Estimated by a model fitted to DFT

Q: What does ML-predicted r2SCAN+rVV10 give for Pnma NiSi(001) on Pm-3n V3Sb(110)?
A: The separation work is 4.71 J/m2.